## K2Al2As2O7 (space group P-3m1)
ML-r²SCAN results
directionally averaged lattice thermal conductivity κl at room temperature for a monoisotopic composition (Peierls–Boltzmann equation, r2SCAN): 2.75 W/m·K

## Be2GeO4 (space group Pnma)
ML-HSE results
remark: without LO-TO splitting
highest optical phonon frequency at Γ: 1004 cm^-1

## RbTaO2 (space group C2/m)
ML-r2SCAN+U results
effective mass of holes: 0.88 m0

## AgNbO3/KNb0.75Sb0.25O3 on Ca0.5Pb0.5Ti0.5Sn0.5O3(001)
an ML model of a dielectric-dependent hybrid + SOC results
remark: this method failed a lab check
conduction band offset ΔEc (positive if lower in the first layer): 0.08 eV

## Sr2AgSn2 (space group C2/m), (201) surface
an ML model of the study of adsorption in HSE06+D4 (starting from r2SCAN's structures) results
HSE06-D4 adsorption energy of CH3: 0.56 eV

## Nb4RuPt3 (space group I4/mmm), paired Ru-on-Pt and Pt-on-Ru antisites, charge: 0
ML-r²SCAN results
total energy change on exchanging the positions of two nearby atoms: -0.07 eV

## wurtzite-derived Zn3MoN4, migration of the Zn interstitial, ion charge: 2, path: the easiest
ML-r2SCAN on a learned potential's paths results
migration energy barrier: 0.29 eV

## TiB4 (space group Pnnm), paired B-on-Ti and Ti-on-B antisites, charge: 0
ML-r²SCAN results
total energy change on exchanging the positions of two nearby atoms: 6.15 eV

## Sr5GeI7 (space group I-42m)
ML-r2SCAN+rVV10 and PBEsol results
ε_inf: 5.69

## RbYS2 (space group R-3m), N incorporated on the S sublattice, at the chemical potential limit most favorable to the defect
ML-r2SCAN+rVV10 with HSE06 band edges results
remark: further charges may be stable
defect formation energy at mid-gap: 1.64 eV

## a-Al2O3–largely disordered BeIr interface, interfacial oxygen 2 nm⁻²
ML-r²SCAN results
remark: a learned potential made the glass; this method failed a lab check
effective work function: 4.62 eV

## I4/mmm Ba2PbO4(001) on P3121 Se(10-10)
ML-r2SCAN+rVV10 with HSE06 band edges results
valence band offset ΔEv (positive if lower in the substrate): -1.44 eV

## GaNi6As2Rh3 (space group Pbcn)
ML-r2SCAN, quasi-harmonic to first order results
r²SCAN orientation-averaged coefficient of linear thermal expansion at room temperature: 11.8 10⁻⁶/K

## Ca4InN (space group Cmcm)
ML-r²SCAN results
Drude plasma energy ħΩ_p: 2.07 eV

## Cu3Be2O2N2 (space group R-3m)
ML-HSE results
remark: without LO-TO splitting
highest optical phonon frequency at Γ: 970 cm^-1

## CuZn(110) deposited on NiSi(111)
ML-r2SCAN+rVV10 results
remark: this method failed a lab check
interfacial cleavage energy: 2.80 J/m^2